Estimated by a model fitted to DFT

Formula & Case & Functional & Energy released by the reaction P_Si(+1) + W_Hf(+1) → P_Si–W_Hf(+2) [eV] \\
\hline
zircon-type HfSiO4 & P_Si-W_Hf pair & ML-estimated HSE06 & -0.17 \\